compound  symmetry  method  formation energy with spin-orbit coupling [eV/atom]
Hf3Zr6Sc7Ge22  Pmma  ML-DFT-r2SCAN  -0.73
monoclinic V2CoIrGe2 (vanadium cobalt iridium germanide)  Pm, No. 6  ML-DFT-r2SCAN  -0.44